ML estimates for materials that may not exist (not simulated directly)

With ML-r²SCAN+rVV10, we obtain for amorphous Sn48Sr38Co14 oxide (remark: a learned potential made the glass) a formation energy of -2.24 eV atom⁻¹.
With ML-r²SCAN+rVV10, we obtain for amorphous Sb13Ge76Se11 (remark: a learned potential made the glass) a formation energy of 0.13 eV atom⁻¹.
Calculations on amorphous 55Al2O3-45GeO2 (mol%) with ML-r²SCAN+rVV10 (remark: a learned potential made the glass) yield a formation energy of -2.72 eV atom⁻¹.
With ML-r²SCAN+rVV10, we obtain for amorphous 92Ta2O5-8P2O5 (mol%) (remark: a learned potential made the glass) a formation energy of -2.97 eV atom⁻¹.